Values estimated by a neural network for known or invented materials

ML-r2SCAN+rVV10 with HSE06 band edges run on CdAlSbTe (R3m), hydrogen interstitial, defect formation energy minimized over growth conditions (remark: further charges may be stable) finished: defect formation energy E^f for a mid-gap Fermi level = 1.78 eV